Surrogate-model predictions

ML-estimated HSE06 predicts that Be_Al-Cu_i in α-Al2O3 has a binding energy (Be_Al′ + Cu_i^• -> (Be_Al-Cu_i)^×, isolated defects minus complex) of 1.1 eV. ML-HSE06 gives P on B's site next to W on B's site in h-BN in P63/mmc a binding energy (p-type limit, EF = Ev, isolated defects minus complex) of -3.48 eV. estimated HSE06 gives In_Ti-O_i in anatase TiO2 (remark: shallow levels aren't counted) a double donor level (2+/+) above Ev of 0.71 eV. ML-estimated HSE06 gives Ta_Hf-Ti_Hf in monoclinic HfO2 in P21/c (remark: shallow levels aren't counted) a triple acceptor level (2-/3-) above Ev of 5.63 eV. ML-HSE06 gives Ba_B-C_As in cubic BAs in F-43m a binding energy (neutral defects, isolated defects minus complex) of 2.3 eV. surrogate r²SCAN gives migration of the platinum interstitial in wurtzite AlN (q=+1) a migration barrier of 1.25 eV. ML-predicted r²SCAN gives migration of the vanadium interstitial in 3C-SiC (q=0) a migration barrier of 2.26 eV. ML-predicted r²SCAN gives migration of the magnesium interstitial in zinc-blende ZnTe (q=+2) a migration barrier of 0.75 eV.